Estimated by a model fitted to DFT

cubic Nb3Sn(100)/hexagonal BaAg5(11-21) stack
functional: ML-r²SCAN+rVV10
ideal work of separation: 2.5 J/m2

rock-salt NaH(100)/monoclinic BiVO4(010) stack
functional: ML-r²SCAN+rVV10
ideal work of separation: 0.64 J/m2

cubic Fe(100)/monoclinic Ni3Sn4(001) stack
functional: ML-r²SCAN+rVV10
ideal work of separation: 3.78 J/m2

MgB-ended MgB2(10−14) (aluminium diboride structure)/Cu3Au(111) interface
functional: ML-r²SCAN+rVV10
remark: this method has passed no lab check, and failed one on pairs that react
ideal work of separation: 2.52 J/m2